# Properties predicted by machine learning for possibly hypothetical materials

Within ML-r2SCAN, Al3RuO6 in P2 is found to have a predicted bandgap of 0.53 eV.